Estimates, from a fitted model

# ML-estimated bandgap [eV]; ML-estimated Debye temperature [kelvins]
La20Sb12I4S63 | 1.92, 236
InAs0.17P0.83 | 1.20, 289
Ge0.969Ga0.0156Al0.0104S0.005O2 | 4.88, 462
BaV2Co2.95Ni0.05H2O10 | 1.93, 404
GdIn3O0.6S5.4 | 1.60, 260
Fe0.93Mn0.07HO2 | 2.11, 561
BaMg2N2 | 2.32, 447
Cs3P2Cl9 | 3.29, 157
Hf0.05Zr0.95W2O8 | 4.04, 324
Ho0.8Lu0.2N | 1.68, 477
NbBr0.5N0.5O0.89 | 1.13, 301
BeZnSi2Sb4 | 1.11, 312
Sr0.85Ca0.15O2H2 | 5.93, 354
monoclinic CaZnAl2O5 (C2, No. 5) | 5.25, 577
Br4Eu6P3SeYb | 1.18, 198
C0.94Ga0.06 | 1.89, 859